# Output of a DFT surrogate for known or invented materials (not first-principles results)

When Cs2PtCl6(111) (Fm-3m) covered by C(0001) (P6_3/mmc) is calculated with ML-r2SCAN+rVV10 (remark: this method failed a lab check), the work of separation is 0.26 J/m².
We ran an ML model of the study of a defect (r2SCAN+rVV10, against HSE06's band edges) on interstitial H in AgZn2AlTe4 (I-42m) (remark: further charges may be stable) and found that its defect's formation energy in mid-gap, under the growth that favours it is 1.85 eV.
We ran ML-r2SCAN+rVV10 on AlZnHg2Sb3 (P1) and found that its predicted band gap is 0.00 eV.
We ran ML-r2SCAN with hybrid band edges on a-La0.6Mg0.4O1.3 on InGaAs2 (remark: a learned potential made the glass; this method failed a lab check) and found that its electron barrier is 2.71 eV.
We ran ML-r²SCAN on La2(SO4)(TeO3)2 (C2/c) (remark: without LO-TO splitting) and found that its top optical phonon is 1107 cm⁻¹.
When monolayer PtTe2 on 1T-TaS2 is calculated with ML-r2SCAN+rVV10 with HSE06 band edges (remark: this method failed a lab check), the electron barrier is 0.84 eV.
When F on O's site in Pr2VSbO8 (C2) is calculated with ML-HSE (remark: further charges may be stable; 4f levels left out), the transition level above valence band (+1/0) is 3.00 eV.
We ran ML-r²SCAN on KOsBeH7 (P21) (temperature: 300) and found that its mean lattice thermal conductivity with one isotope of each element at 300 K by the Boltzmann equation in r2SCAN is 1.69 W/(m K).
When La12Al48Fe2Ni11 (P4/mmm) is calculated with ML-r²SCAN, the energy of formation is -0.50 eV per atom.
We ran ML-r2SCAN+rVV10 on Ag3VTe4 (P-43m) and found that its mean electron mass is 3.7 electron masses.
When the (101) surface of Cu7GaSi2 (I4/mmm) is calculated with ML-r²SCAN, the work function is 4.48 eV.
When H in the Ta matrix (T = 700 K) is calculated with ML-r²SCAN, the free energy of segregation to grain boundaries is -0.60 eV.
When N on O's site in Sr2ZnPdO5 (Cmc21) is calculated with ML-HSE (remark: further charges may be stable), the transition level above valence band (0/-1) is 1.70 eV.
When Tl3VS4 (I-43m) is calculated with ML-HSE, the predicted band gap is 2.61 eV.
We ran ML-HSE on the (001) surface of LaYO3 (C2/m) (from the bulk band edges) and found that its ionization potential is 5.93 eV.
We ran ML-r²SCAN on Rb8InGa3P4 (Fmmm) and found that its shear modulus is 8.0 GPa.